Estimates for ideal, clean interfaces

{"formula": "tetragonal TiAl3(101)/hexagonal ZnO(10-10) interface", "xc": "ML-predicted r2SCAN+rVV10", "remark": "this method failed a lab check: work of separation", "ideal work of separation [J/m²]": 2.12}
{"formula": "P63/mcm Ti5Si3(0001) on P63mc ZnS(10-10) [4H polytype]", "xc": "ML-predicted r2SCAN+rVV10", "remark": "this method failed a lab check: work of separation", "ideal work of separation [J/m²]": 1.78}
{"formula": "tetragonal NbP(001)/cubic Ni(110) interface", "xc": "ML-predicted r2SCAN+rVV10", "ideal work of separation [J/m²]": 4.45}
{"formula": "P6422 TaSi2(0001) on Fm-3m RbH(110)", "xc": "ML-predicted r2SCAN+rVV10", "remark": "this method failed a lab check: work of separation", "ideal work of separation [J/m²]": 1.14}
{"formula": "hexagonal LaCu2(10-10)/rhombohedral Ca2PI(0001) interface", "xc": "ML-predicted r2SCAN+rVV10", "remark": "this method failed a lab check: work of separation", "ideal work of separation [J/m²]": 0.67}
{"formula": "monoclinic AlNbO4(001)/orthorhombic Sr2In2O5(100) interface", "xc": "ML-predicted r2SCAN+rVV10", "ideal work of separation [J/m²]": 1.51}
{"formula": "I41/amd MoB(001) on I41/amd Mo2N(101)", "xc": "ML-predicted r2SCAN+rVV10", "ideal work of separation [J/m²]": 4.99}
{"formula": "hexagonal Sc5Ge3(10-11)/hexagonal Hf5Ge3(10-11) interface", "xc": "ML-predicted r2SCAN+rVV10", "ideal work of separation [J/m²]": 3.25}